The following values are all machine-learning estimates of the named functional's results, rather than calculations or measurements. Some random noise has been added.

Next is a layer of Ni(111) on a substrate of Hf-terminated SrHfO3(010) (orthorhombic perovskite structure) with 6.0e14 F atoms per square centimetre sandwiched between them (remark: this method failed a lab check: a work of adhesion's change between two substrates), where ML-predicted r2SCAN+rVV10 puts the work of separation after relaxation at 1.4 J/m².
The ML-predicted r2SCAN+rVV10 value of the relaxed work of adhesion for a film of Ag(001) on NbSi2(11-21) (C40 structure) with C impurities at 1.2e15 cm⁻² at the interface (remark: this method has passed no lab check, and failed one on pairs that react) is about 1.1 J/m².
ML-predicted r2SCAN puts the interfacial segregation energy for F at an interstitial site located at the Si(111)/Ni5Ga3 boundary (remark: an idealized interface) at -2.2 eV.
In this work, the relaxed work of adhesion for In(101) on TiSi-terminated Ti5Si3(10-11) (Mn5Si3 structure) with B at a dose of 8.2e14 cm^-2 trapped beneath the film (remark: not checked against measurements) at the ML-predicted r2SCAN level is 1.0 J/m².
For the relaxed work of adhesion for Nb(110) in contact with TiAl-terminated Ti3AlN(111) (antiperovskite structure) across an interface containing Mn at 7.4 atoms per nm² (remark: not checked against measurements), the ML-predicted r2SCAN value is 4.1 J/m².
According to ML-predicted HSE06, the association energy for neutral defects (positive means attraction) for a vacancy of Ga next to interstitial Cr in zinc-blende GaP (F-43m) equals 4.97 eV.
For a system consisting of Pt(111) in contact with Nb2O5(111) (B-type pentoxide structure) across an interface containing a sheet density of 4.0e14 C atoms per cm² (remark: this method failed a lab check: a work of adhesion's change between two substrates), the ML-predicted r2SCAN+rVV10 relaxed adhesion energy (work per area to split the interface, minimized over which surface keeps the impurity) is 1.0 J/m².
With ML-predicted HSE06, the association energy (> 0 is attractive) for neutral pair from neutral constituents for B on In's site next to interstitial Zn in CuAu-I ordered InGaAs2 (P-4m2, an ordered alloy) is 0.63 eV.
Note that the ML-predicted HSE06 binding energy (positive if they attract) (between neutral defects) for the (Cl_Se + As_Se) complex in zincblende ZnSe is 2.3 eV.
Density functional theory with ML-predicted HSE06 puts the pairing energy (neutral pair from neutral constituents, positive means attraction) for Mg on Si's site next to interstitial O in diamond cubic Si (Fd-3m) at about 1.1 eV.
The minimum segregation energy (interface minus semiconductor interior, at the most favourable site) for substitutional N on the Si site at the interface that Si(111) forms with Y (remark: an idealized interface), according to ML-predicted r2SCAN, is about -1.67 eV.
In the case of a layer of Ag(111) on a substrate of TiSi2(111) (C49 structure) with B at 0.86 monolayer coverage sandwiched between them (remark: not checked against measurements), the relaxed separation energy per unit area from ML-predicted r2SCAN is 1.18 J/m².
Next is the Pt(001)/SrF2(111) (fluorite structure) interface after the addition of 7.0e14 atoms/cm² of Si (remark: this method failed a lab check: a work of adhesion's change between two substrates), where ML-predicted r2SCAN+rVV10 puts the interfacial work of separation (both surfaces relaxed, impurity retained by the one that binds it more strongly) at 0.5 J/m².
Going by ML-predicted r2SCAN, the work of separation (relaxed, with the impurity staying on whichever surface gives the lower energy) for AgMg(110) bonded to ZrO2(111) (baddeleyite structure) with 1.4e15 B atoms per square centimetre in between (remark: not checked against measurements) should be 0.6 J/m².
As for the B-on-Si substitution at the buried interface of a-La0.8Si0.2O1.6-covered Si(100) (remark: an idealized interface; a learned potential made the glass), the segregation energy (dopant energy at the best interface site minus that inside the semiconductor) with ML-predicted r2SCAN comes out at about -0.9 eV.
